Neural-network predictions for materials that may not exist:

Calculations on a dilute Zn solute in Zr (P6/mmm) with ML-DFT-r2SCAN yield an enthalpy of solution from the pure element of -0.1 eV.